formula; functional; remark; Young's modulus [GPa]
amorphous P95H5 at 2.280 g/cm³; ML-r2SCAN+rVV10; a learned potential made the glass; 62
amorphous Si54Ge27Fe19 oxide; ML-r2SCAN+rVV10; a learned potential made the glass; 58
amorphous Ag30Te54S16; ML-r2SCAN+rVV10; a learned potential made the glass; 31.4
amorphous HfSiOxNy (Hf:Si = 58:42, O:N = 65:35); ML-r2SCAN+rVV10; a learned potential made the glass; 142
amorphous Mg0.16Si0.74P0.1; ML-DFT (r2SCAN); "a learned potential made the glass; the modulus is about 15% above a fully relaxed glass's"; 88
amorphous Hf96Si4 oxide; ML-r2SCAN+rVV10; a learned potential made the glass; 149
amorphous B39Ir47N8Ti6; ML-DFT (r2SCAN); "a learned potential made the glass; the modulus is about 15% above a fully relaxed glass's"; 179
amorphous AlSiOxNy (Al:Si = 50:50, O:N = 68:32); ML-r2SCAN+rVV10; a learned potential made the glass; 156
amorphous Mo0.81Al0.16N0.03; ML-DFT (r2SCAN); "a learned potential made the glass; the modulus is about 15% above a fully relaxed glass's"; 175
amorphous Si67Al17Rb16 oxide; ML-r2SCAN+rVV10; a learned potential made the glass; 56
amorphous HfTiOxNy (Hf:Ti = 81:19, O:N = 60:40); ML-r2SCAN+rVV10; a learned potential made the glass; 163
amorphous In61Sb11Se18S10; ML-r2SCAN+rVV10; a learned potential made the glass; 39.1
amorphous Fe0.74Ti0.1Co0.06P0.1; ML-DFT (r2SCAN); "a learned potential made the glass; the modulus is about 15% above a fully relaxed glass's"; 143
amorphous In62Zn24Ga14 oxide; ML-r2SCAN+rVV10; a learned potential made the glass; 106
amorphous P57Se43; ML-r2SCAN+rVV10; a learned potential made the glass; 17.1
amorphous Al60Hf34Si6 oxide; ML-r2SCAN+rVV10; a learned potential made the glass; 149
amorphous Mg49Mo45Fe6 oxide; ML-r2SCAN+rVV10; a learned potential made the glass; 73
amorphous W0.58Ni0.25In0.17; ML-DFT (r2SCAN); "a learned potential made the glass; the modulus is about 15% above a fully relaxed glass's"; 144
amorphous Y0.59Ni0.37Ta0.04; ML-DFT (r2SCAN); "a learned potential made the glass; the modulus is about 15% above a fully relaxed glass's"; 45.7
amorphous Ge0.22Se0.57S0.21; ML-r2SCAN+rVV10; a learned potential made the glass; 12.3
amorphous Ca61B17Al22; ML-DFT (r2SCAN); "a learned potential made the glass; the modulus is about 15% above a fully relaxed glass's"; 26.3
amorphous Si0.58Ca0.2Ti0.12Al0.1O1.75; ML-r2SCAN+rVV10; a learned potential made the glass; 71
amorphous Co69B15P16; ML-DFT (r2SCAN); "a learned potential made the glass; the modulus is about 15% above a fully relaxed glass's"; 178
amorphous Se0.56S0.44; ML-r2SCAN+rVV10; a learned potential made the glass; 10.6
amorphous Fe0.76Mo0.12P0.07C0.05; ML-DFT (r2SCAN); "a learned potential made the glass; the modulus is about 15% above a fully relaxed glass's"; 149
amorphous B–C–N–H (21 at.% B, 20 at.% C, 22 at.% N and 37 at.% H, ρ = 2.820 g/cm³); ML-r2SCAN+rVV10; a learned potential made the glass; 462
amorphous Ge0.57As0.04Te0.25Se0.14; ML-r2SCAN+rVV10; a learned potential made the glass; 38.0
amorphous Sn0.56C0.39O0.05 (ρ = 2.334 g/cm³); ML-r2SCAN+rVV10; a learned potential made the glass; 89
amorphous AlHfMgOxNy (Al:Hf:Mg = 49:35:16, O:N = 89:11); ML-r2SCAN+rVV10; a learned potential made the glass; 152
amorphous Hf0.33Zr0.3Nb0.22La0.15O2.035; ML-r2SCAN+rVV10; a learned potential made the glass; 116
amorphous SiLaZrOxNy (Si:La:Zr = 51:28:21, O:N = 58:42); ML-r2SCAN+rVV10; a learned potential made the glass; 111
amorphous Si0.8Na0.2O1.7; ML-r2SCAN+rVV10; a learned potential made the glass; 58